Estimates only: a machine-learned model predicted what each named method would give, and no value below is a calculation or measurement. Some random noise has been added.

For Pd(001) on rock salt-type TiN(001) with Ti at a dose of 1.1e15 cm^-2 where the two meet (remark: this method has passed no lab check, and failed one on pairs that react), the impurity-modified work of separation expected from ML-r2SCAN+rVV10 is 3.99 J/m².
For the Cl interstitial sitting between the amorphous Ta0.6Si0.4O2.3 film and the Si(001) surface (remark: an idealized interface; a learned potential made the glass), ML-r2SCAN gives the segregation energy as -3.4 eV.
We consider a pair of adjacent defects in anatase TiO2 comprising substitutional Nb on the Ti site and the Sc interstitial, for which the ML-HSE06 association energy (energy released on pairing, with all species neutral) is -0.4 eV.
Going by ML-HSE06, the binding energy (cost of moving the two defects far apart, all species neutral) for Si at a site normally held by S in the first coordination shell of an added Ag atom on top of the layer in monolayer WS2 should be 3.1 eV.
The short answer is that the ML-HSE06 binding energy for a single O interstitial and one C atom in place of a host Hf atom on neighbouring sites in HfO2 (Pca21) (remark: all defects neutral) is 0.2 eV.
For the 1NN complex of the F-on-O substitution with the Nb_i defect in rutile GeO2, the ML-HSE06 neutral binding energy (referenced to the two isolated neutral defects, positive if pairing is favoured) is -0.3 eV.
For the Ti_i defect in the interfacial region of TiPt3/Si(110) (remark: an idealized interface), the ML-r2SCAN interface segregation energy (referenced to the dopant inside the semiconductor, negative if the best interface site attracts it) is -1.89 eV.
Modelling a film of Pd(111) on ζ-Fe2N-type Mo2C(101) with an amount of N equivalent to 0.57 ML at the interface (remark: not checked against measurements) with ML-r2SCAN, one finds that the interfacial work of separation (both surfaces relaxed, impurity retained by the one that binds it more strongly) is 1.7 J/m2.
If you need the complex binding energy (sum of the two neutral formation energies minus that of the neutral pair) for a defect pair in Si2N2O (Cmc21) with vanadium on the N sublattice next to one S atom in an interstitial position, ML-HSE06 gives about 2.3 eV.
With ML-r2SCAN, the interfacial work of separation (both surfaces relaxed, impurity retained by the one that binds it more strongly) for spinel-type MgAl2O4(001) covered first with H at a coverage of 0.89 ML and then with Ta(110) (remark: not checked against measurements) is about 0.0 J/m².
Applied to a complex of the Pt_i defect and the Pd-on-Ge substitution at nearest-neighbour separation in SiGe (F-43m), ML-HSE06 gives the binding energy (drop in energy from two distant neutral defects to one neutral pair) as about 1.8 eV.
